These calculated values have been blurred a little, so none is exact

When a nearest-neighbor pair of a Zr atom occupying a Hf site and Ta replacing a Hf atom in monoclinic HfO2 is calculated with approximate HSE06, the E_B (neutral) is 0.27 eV.
We ran approximate HSE06 on a complex of Ca at a site normally held by Zr and interstitial H at nearest-neighbour separation in monoclinic ZrO2 and found that its -1/-3 thermodynamic level (from VBM) is 4.58 eV.
When arsenic in place of one silicon atom paired with a B_Si substitution in alpha-quartz SiO2 is calculated with approximate HSE06 (remark: the host may rearrange around As_Si–B_Si(-2)), the energy of the 0/-2 transition above the valence band top is 5.64 eV.
We ran approximate HSE06 on the S_As-Sn_Ga complex in zinc-blende GaAs and found that its energy of the +2/0 transition above the valence band top is 0.4 eV.
We ran approximate HSE06 on the S_N-S_N complex in c-BN and found that its binding energy (positive if they attract) (S_N(+1) + S_N(+1) → S_N–S_N(+2)) is -0.22 eV.
When interstitial Ti diffusion in HfZrO4 (Pc) (ordered ferroelectric, charge +4) is calculated with approximate HSE06 (remark: The lowest form's or the saddle's largest moves, in the smaller cell and then in HSE06, add up to over 0.8 Å, so HSE06's value is less sure), the activation energy for migration (along [1 0 0]) is 3.21 eV.
When a single F interstitial adjacent to O occupying one C site in 4H-SiC is calculated with approximate HSE06, the complex binding energy, O_C(+1) + F_i(-1) → O_C–F_i(0) is 2.37 eV.
When one S atom in place of a host N atom directly beside one Ge atom in place of a host Al atom in wurtzite AlN (P63mc) is calculated with approximate HSE06, the ε(0/-1) above the valence band maximum is 5.36 eV.